These calculated values have been blurred a little, so none is exact

Calculations on lanthanum diffusing interstitially in zinc-blende cadmium telluride (3+ charge state) with approximate r2SCAN (remark: The lowest form's or the saddle's largest moves, in the smaller cell and then in HSE06, add up to over 0.8 Å, so HSE06's value is less sure) yield a three-dimensional migration energy of 0.42 eV.
With approximate r2SCAN, we obtain for silicon diffusing interstitially in zinc-blende ZnSe (neutral charge state) a three-dimensional migration energy of 0.45 eV.
Calculations on Sn migration by the interstitial mechanism in GeO2 (space group P3121) (α-quartz, charge +4) with approximate r2SCAN (remark: r2SCAN's barrier changed by -0.35 eV from the smaller supercell to the larger, so it may not be converged in the cell's size) yield a migration barrier along [0 0 1] of 1.08 eV.
Calculations on N migration by the vacancy mechanism in TiO2 (space group P42/mnm) (rutile, on O's site, paired with a vacancy of O, charge +1) with approximate HSE06 (remark: The test that the top is a first-order saddle didn't settle) yield a three-dimensional migration energy of 1.9 eV.
With approximate r2SCAN, we obtain for Sc migration by the vacancy mechanism in BeO (space group P63mc) (wurtzite, on Be's site, paired with a vacancy of Be, charge -1) a (0 0 1) in-plane migration barrier of 2.63 eV.
With approximate r2SCAN, we obtain for V<sub>O</sub>-mediated C<sub>O</sub> diffusion in polar orthorhombic hafnia (neutral charge state) a migration barrier along [0 0 1] of 1.32 eV.
With approximate HSE06, we obtain for V<sub>C</sub>-mediated O<sub>C</sub> diffusion in 4H-silicon carbide (neutral charge state) a (0 0 1) in-plane migration barrier of 3.11 eV.
With approximate r2SCAN, we obtain for V<sub>Zr</sub>-mediated W<sub>Zr</sub> diffusion in rock-salt zirconium nitride (remark: The lowest form has the vacancy as far from the guest as the definition allows, so they may repel, and be kept together only by the definition) a three-dimensional migration energy of 3.49 eV.